Output of a DFT surrogate (not simulated directly)

[ML-DD-RSH-CAM] Sc2(SeO3)2(SeO4) in P21/c, Se vacancy (remark: further charges may be stable): transition level ε(+/0) measured from the VBM = 3.38 eV
[ML-HSE06] ordered In0.5Al0.5Sb in P-4m2, #115, Mg at the Al position (Mg_Al) (remark: further charges may be stable): transition level ε(+/0) measured from the VBM = 0.01 eV
[ML-HSE06] bixbyite lutetium oxide, Pd at the Lu position (Pd_Lu) (remark: further charges may be stable): transition level ε(+/0) measured from the VBM = 1.23 eV
[ML-r2SCAN with HSE06 band edges] half-Heusler yttrium platinum antimonide, Se at the Sb position (Se_Sb) (remark: further charges may be stable): transition level ε(+/0) measured from the VBM = 0.75 eV
[ML-HSE06] Hg4BeSe5 in I-4, Se vacancy (remark: further charges may be stable): transition level ε(+/0) measured from the VBM = 0.55 eV
[ML-DD-RSH-CAM] stannite CZTS, Co at the Zn position (Co_Zn) (remark: further charges may be stable): transition level ε(+/0) measured from the VBM = 0.47 eV
[ML-r2SCAN with HSE06 band edges] ordered Cd0.5Zn0.5S in P-4m2, #115, Al at the Zn position (Al_Zn) (remark: further charges may be stable): transition level ε(+/0) measured from the VBM = 2.51 eV
[ML-HSE06] BeScSiSbN2 in Cc, #9, Ag at the Sc position (Ag_Sc) (remark: further charges may be stable): transition level ε(+/0) measured from the VBM = 0.01 eV
[ML-r2SCAN with HSE06 band edges] strontium magnesium molybdate in I4/m, #87, Sr on the Mg site (Sr_Mg) (remark: further charges may be stable): transition level ε(+/0) measured from the VBM = 0.95 eV
[ML-r2SCAN+rVV10 with HSE06 band edges] ordered Mg0.25Hg0.75S in P-43m, #215, S on the Hg site (S_Hg) (remark: further charges may be stable): transition level ε(+/0) measured from the VBM = 0.69 eV
[ML-r2SCAN+rVV10 with HSE06 band edges] hafnium trisulfide in P21/m, #11, Cl at the S position (Cl_S) (remark: further charges may be stable): transition level ε(+/0) measured from the VBM = 1.88 eV
[ML-r2SCAN+rVV10 with HSE06 band edges] molybdenum ditelluride in P63/mmc, #194, Mo vacancy (V_Mo) (remark: further charges may be stable): transition level ε(+/0) measured from the VBM = 0.31 eV
[ML-HSE06] niobium oxynitride in C2/m, #12, O on the N site (O_N) (remark: further charges may be stable): transition level ε(+/0) measured from the VBM = 2.91 eV
[ML-r2SCAN+rVV10 with HSE06 band edges] LaAsS in Pnma, #62, I at the S position (I_S) (remark: further charges may be stable): transition level ε(+/0) measured from the VBM = 0.49 eV
[ML-r2SCAN with HSE06 band edges] wurtzite-derived Mg2PN3, Ho at the Mg position (Ho_Mg) (remark: further charges may be stable; 4f levels left out): transition level ε(+/0) measured from the VBM = 4.28 eV
[ML-r2SCAN with HSE06 band edges] Al3SnC4 in Pm, #6, C on the Al site (C_Al) (remark: further charges may be stable): transition level ε(+/0) measured from the VBM = 1.27 eV
[ML-r2SCAN with HSE06 band edges] MgAl2C2 in P-3m1, Al on Mg's site (remark: further charges may be stable): transition level ε(+/0) measured from the VBM = 2.48 eV
[ML-r2SCAN with HSE06 band edges] AlY3Te6 in R-3, #148, native Y interstitial (Y_i) (remark: further charges may be stable): transition level ε(+/0) measured from the VBM = 1.43 eV
[ML-r2SCAN+rVV10 with HSE06 band edges] Bi2TeS2 in R3m, #160, F at the S position (F_S) (remark: further charges may be stable): transition level ε(+/0) measured from the VBM = 1.17 eV
[ML-HSE06] ScAsO8Se2 in P21/c, #14, interstitial Li atom (Li_i) (remark: further charges may be stable): transition level ε(+/0) measured from the VBM = 3.59 eV
[ML-HSE06] BaCdOSe in P63mc, Eu on Se's site (remark: further charges may be stable): transition level ε(+/0) measured from the VBM = 1.87 eV
[ML-r2SCAN with HSE06 band edges] Be15WS16 in I-43m, interstitial W (remark: further charges may be stable): transition level ε(+/0) measured from the VBM = 1.06 eV
[ML-r2SCAN+rVV10 with HSE06 band edges] K4Te2OCl10 in I4/mmm, #139, Ir at the O position (Ir_O) (remark: further charges may be stable): transition level ε(+/0) measured from the VBM = 1.23 eV
[ML-HSE06] barium telluride in Fm-3m, #225, La at the Ba position (La_Ba) (remark: further charges may be stable): transition level ε(+/0) measured from the VBM = 2.32 eV